# Neural-network predictions

| compound | symmetry | functional | ε_2 at 3 eV excluding the intraband (Drude) term |
|---|---|---|---|
| W16Mo15Sb | Immm | ML-DFT-r2SCAN | 25.5 |
| Al5RhAu6 | Immm | ML-DFT-r2SCAN | 11.6 |
| Y2P | Pnma | ML-DFT-r2SCAN | 8.2 |
| Pd5CrSi4 | P4/m | ML-DFT-r2SCAN | 13.5 |